Machine-learning estimates, not calculations

surrogate HSE06 gives the iron–fluorine complex (Fe_{i}–F_{O}) in wurtzite ZnO (P6_3mc) a binding energy (positive if they attract) (F_O(+1) + Fe_i(+1) → F_O–Fe_i(+2)) of -0.57 eV.
surrogate HSE06 predicts that the lithium–lithium complex (Li_{i}–Li_{i}) in diamond cubic Si (remark: shallow levels aren't counted) has a transition level above valence band (+2/0) of 0.96 eV.